According to ML-HSE06, KAg2TaO4 (No. 40) has an estimated E_g of 2.98 eV.

At the ML-HSE06 level, Bi2O2IBr (No. 174) shows an estimated E_g of 2.59 eV.

According to ML-HSE06, CdSn2O2(PO4)2 (No. 70) has an estimated E_g of 4.29 eV.

According to ML-HSE06, ScZrSe3 (C2/m) has an estimated E_g of 0.00 eV.